Estimates, from a fitted model

# ML-estimated band gap energy [electron volts]; ML-estimated thermal conductivity [W/(m K)]; ML-estimated formation enthalpy per atom [eV/atom]; ML-estimated bulk modulus K [gigapascals]; ML-estimated shear modulus [GPa]
Li₂BaSi₀.₁Ge₀.₉S₄ (I4̄2m) is 3.7 2.04 -1.48 43 22
Tl₂ZnGeSe₄ is 1.5 0.53 -0.49 28 14
LuScSe3 is 1.5 1.71 -1.96 59 32
NbZnS₃ is 1.2 1.96 -1.06 50 28
MnLa2O4 is 3.1 2.63 -3.27 120 57
La₂CdTe₄ is 1.2 0.94 -1.40 42 18
K5Yb2BiS4O19 is 3.0 1.83 -2.26 44 24
Pr0.1La0.9GaO3 is 4.6 3.91 -3.09 170 80
HgSb₄Pb₂S₉ is 1.5 0.66 -0.33 30 15
CaAsS₃ is 2.6 1.35 -1.06 37 20
Ag₃As₀.₃₂Sb₀.₆₈S₃ is 1.9 0.259 -0.19 29 7.2
Hg5Ga0.9Sb0.1InTe8 is 0.64 0.60 -0.25 34 14
Ga₀.₈Al₀.₂FeNiO₄ is 2.3 6.6 -1.88 190 74
SSb is 1.3 1.44 -0.27 27 16
Ba₂ZnMoS₅.₉₈Se₀.₀₂ is 1.5 0.79 -1.42 44 21
CdSe0.03S0.97 is 2.4 8.5 -0.78 60 18